Properties predicted by machine learning for materials that may not exist (not first-principles results)

Mn6N5Pd7V4(100) slab (Pmmn) / ML-r²SCAN / workfunction: 4.32 eV
CGeHf2(10-10) slab (P63/mmc) / ML-r²SCAN / workfunction: 3.76 eV